Machine-learning estimates, not calculations

film of hexagonal Ru(10-10) on cubic TiRu(110) / estimated r2SCAN+rVV10 / work of separation: 5.34 J m-2
film of cubic BaZrO<sub>3</sub>(100) on hexagonal BN(0001) / estimated r2SCAN+rVV10 / work of separation: 0.49 J m-2
film of cubic Ag(111) on cubic CuI(110) / estimated r2SCAN+rVV10 (remark: this method failed a lab check: work of separation) / work of separation: 0.63 J m-2
P4/mmm TiAlN2(001) [rock salt (100)] on Pm-3m NiAl(110) / estimated r2SCAN+rVV10 / work of separation: 2.39 J m-2
film of hexagonal Zr<sub>3</sub>Al<sub>3</sub>C<sub>5</sub>(0001) on cubic RhSi(111) / estimated r2SCAN+rVV10 / work of separation: 3.53 J m-2
P4/mbm Hf3Si2(110) on P-4m2 AlGaAs2(100) [zincblende (110)] / estimated r2SCAN+rVV10 (remark: this method failed a lab check: work of separation) / work of separation: 2.62 J m-2
Pnma SrRuO3(010) on P4/nmm PrOCl(001) / estimated r2SCAN+rVV10 (remark: this method failed a lab check: work of separation) / work of separation: 0.89 J m-2
film of tetragonal TiH<sub>2</sub>(101) on hexagonal YGa<sub>2</sub>(11-20) / estimated r2SCAN+rVV10 / work of separation: 1.91 J m-2